Estimated by a model fitted to DFT

compound; space group; case; functional; remark; result
MgO; Fm-3m; Ga on Mg's site next to Sc on Mg's site; ML-HSE06; shallow levels aren't counted; transition level above valence band (+2/0) 5.14 eV
HfSiO4; I4_1/amd, tetragonal; Mg–Ge defect pair (MgHf–GeSi); ML-estimated HSE06; -; binding energy (positive if they attract) (Fermi level at the valence band's top) 0.05 eV
3C-SiC; -; Cu–Ca defect pair (Cu_{i}–Ca_{C}); ML-HSE06; shallow levels aren't counted; transition level below conduction band (+2/+1) 1.7 eV
bixbyite In2O3; Ia-3; Sc on In's site next to Ti on In's site; ML-predicted HSE06; shallow levels aren't counted; transition level below conduction band (+2/+1) 2.45 eV
cuprite Cu2O; -; Be–Be defect pair (Be_{i}–Be_{Cu}); estimated HSE06; -; binding energy (positive if they attract) (Be_Cu(+1) + Be_i(0) → Be_Cu–Be_i(+1)) 1.01 eV
c-Si; -; N–Mn defect pair (N_{i}–Mn_{i}); ML-estimated HSE06; -; binding energy (positive if they attract) (between neutral defects) 2.47 eV
polar orthorhombic HfO2; Pca2_1, orthorhombic; H–Nb defect pair (H_{i}–Nb_{Hf}); estimated HSE06; shallow levels aren't counted; transition level above valence band (+1/0) 3.72 eV
zincblende ZnTe; -; diffusion of interstitial S, net charge 0; ML-estimated r2SCAN; -; migration barrier 0.55 eV
ordered Hf0.5Zr0.5O2; Pc, monoclinic; La–Ca defect pair (LaZr–CaZr), atomically ordered alloy; ML-HSE06; -; binding energy (positive if they attract) (Ca_Zr(0) + La_Zr(+2) → Ca_Zr–La_Zr(+2)) 0.65 eV
A-La2O3; -; Cu–Ge defect pair (Cu_{i}–Ge_{La}); ML-HSE06; -; binding energy (positive if they attract) (Ge_La(-3) + Cu_i(+1) → Ge_La–Cu_i(-2)) 1.43 eV
zincblende CdTe; F-43m, cubic; H–O defect pair (H_{i}–O_{Te}); surrogate HSE06; -; binding energy (positive if they attract) (between neutral defects) 0.86 eV
wurtzite GaN; -; Li–Ga defect pair (LiGa–GaN); ML-estimated HSE06; shallow levels aren't counted; transition level above valence band (0/-1) 2.6 eV
rhombohedral LaAlO3; -; diffusion of interstitial Ta, triply positive; ML-HSE06; -; migration barrier 1.99 eV
zincblende GaAs; -; diffusion of interstitial Ge, singly positive; estimated HSE06; -; migration barrier 0.69 eV
wurtzite AlN; P63mc; As on N's site next to a vacancy of N; ML-estimated HSE06; shallow levels aren't counted; transition level above valence band (+2/+1) 1.09 eV
InGaAs2; P-4m2; Ni migration by the interstitial mechanism, ordered zinc-blende, charge +2; ML-r2SCAN; -; migration barrier 0.59 eV
orthorhombic Si2N2O; -; diffusion of interstitial B, net charge 0; ML-predicted r2SCAN; -; migration barrier 0.97 eV
CaF2; Fm-3m; Zr migration by the interstitial mechanism, fluorite-type, charge +2; ML-r2SCAN; -; migration barrier 2.43 eV
tetragonal ZrO2; -; diffusion of interstitial Au, singly negative; ML-estimated r2SCAN; -; migration barrier 1.31 eV
wurtzite ZnO; P63mc; Ca on Zn's site next to Ta on Zn's site; ML-predicted HSE06; shallow levels aren't counted; transition level above valence band (+3/+2) 1.77 eV
Al2O3; R-3c; Nb migration by the vacancy mechanism, corundum, on Al's site, paired with a vacancy of Al, charge -1; ML-predicted r2SCAN; -; migration barrier 2.75 eV
β-Ga2O3; -; Mo–F defect pair (MoGa–FO); estimated HSE06; -; binding energy (positive if they attract) (F_O(+1) + Mo_Ga(+2) → F_O–Mo_Ga(+3)) -0.94 eV
antiferrodistortive SrTiO3; -; Sb–F defect pair (SbSr–FO); ML-predicted HSE06; -; binding energy (positive if they attract) (between neutral defects) 0.28 eV
anatase TiO2; -; diffusion of the Se_{O}-V_{O} complex, net charge 0; estimated r2SCAN; -; migration barrier 2.75 eV